| compound | symmetry | functional | estimated band gap Eg [eV] |
|---|---|---|---|
| C4H12AlF5O10 | Fdd2 | ML-r2SCAN+rVV10 | 5.81 |